Properties predicted by machine learning for real and hypothetical materials

crystal  symmetry  case  method  remark  result
RbBS3  P21/c  I-on-S substitution  ML-r²SCAN with HSE06 band edges  further charges may be stable  (+/0) charge transition level above the VBM 1.4 eV
BaSr2V2O8  R-3  (01-12) surface, from the bulk band edges  ML-DFT-HSE06  -  E_vac − E_VBM 7.3 eV
CePdTl  P-62m  (11-20) surface  ML-DFT-r2SCAN  -  meta-GGA (r2SCAN) adsorption energy for *F -2.6 eV
CdMg2Se3  Cc  -  ML-DFT-r2SCAN  -  direction-averaged phonon thermal conductivity of the isotopically pure crystal at 300 K from the Boltzmann transport equation with r2SCAN 6 W m-1 K-1
zirconia/largely disordered AuLa interface, with 7 O/nm² at the interface  -  -  ML-DFT-r2SCAN  a learned potential made the glass  unrelaxed work of adhesion 3.9 J/m2
Cu6TiWS8  F-43m  (211) surface, from the bulk band edges  ML-r²SCAN+rVV10  -  E_vac − E_VBM 5.0 eV
Y3Hg2B4  P-3m1  -  ML-r²SCAN+rVV10  -  estimated VBM–CBM gap 0.0 eV
Zr3SiC  Cmcm  (130) surface  ML-RPBE  -  H adsorption energy (RPBE) -1.3 eV
ScF3  Cmcm  interstitial H  ML-DFT-HSE06  further charges may be stable  (0/-) charge transition level above the VBM 7.1 eV
zinc phosphide  Ia-3  -  ML-DFT-HSE06  -  electronic contribution to the dielectric constant 11
amorphous SiO2/HfO2 with a mixed-oxide dipole layer (75% Te, 25% Be)  -  -  ML-DFT-r2SCAN  a learned potential made the glass; this method failed a lab check; the HfO2 is largely crystalline  gate threshold voltage shift -0.71 V
BaH2TeO2F4  Pmn21  -  ML-DFT-r2SCAN  -  r2SCAN high-frequency relative permittivity 2.7
HfZr4C5  I4/mmm  (112) surface  ML-DFT-r2SCAN  -  γ_surf 2.2 J/m2
Cu2MgSe2  P21  (10-1) surface  ML-r²SCAN+rVV10  -  γ_surf 0.5 J/m2
Zr2N2S(0001) deposited on RbLaO2(10-14)  -  -  ML-r²SCAN+rVV10 with HSE06 band edges  -  valence-band offset (Zr2N2S minus RbLaO2) 1.5 eV
dimolybdenum nitride  Pmmn  (121) surface  ML-DFT-r2SCAN  -  γ_surf 2.6 J/m2